## Cd(0001) on Y2SiO5(−111) (X2 oxyorthosilicate structure)
ML-r2SCAN+rVV10 with HSE06 band edges results
electron barrier: 2.8 eV

## B₄C₂O₁₂Sb₂ (space group I4/m), point defect v_O
ML-DD-RSH-CAM results
remark: further charges may be stable
transition level above valence band (+1/0): 2.8 eV

## ordered Ca₂.₅Sr₀.₅Br₂ (space group I4/m)
ML-r²SCAN results
shear modulus: 12 GPa

## TiSe₂/single-layer ZrS₂ contact
ML-r2SCAN+rVV10 with HSE06 band edges results
remark: this method failed a lab check
electron barrier: 0.5 eV

## (001) Au₃Ca₂La surface (space group P2₁/m)
ML-r²SCAN results
surface energy: 0.7 J/m2

## Pm-3m LaAlO3(110) on F-43m AlAs(110)
ML-r2SCAN+rVV10 results
remark: this method failed a lab check
work of separation: 1.7 J/m²

## β-Al1.25In0.5Ga0.25O3/β-Al0.25In0.5Ga1.25O3 on β-Al0.5In0.25Ga1.25O3(010)
an ML model of a dielectric-dependent hybrid + spin-orbit coupling results
remark: this method failed a lab check
hole barrier from the first layer into the second: -0.3 eV

## Al5P3S3 (space group Pmc21), (010) surface
ML-r2SCAN+rVV10 results
ionization energy: 6.4 eV

## Ga₉Rh₈Ru₈Ta₇ (space group I4̄m2)
ML-r²SCAN results
plasma frequency: 1.8 eV

## Ge₃S₂Te (space group P3m1)
ML-r²SCAN results
electronic permittivity by r2SCAN: 24

## amorphous Si47Na38Mg15 oxide
ML-r2SCAN+rVV10 results
remark: a learned potential made the glass
Young's modulus: 59 GPa

## 4H-SiC(0001)–ScGa interface
ML-r2SCAN with HSE06 band edges results
remark: this method failed a lab check
electron barrier: 1.2 eV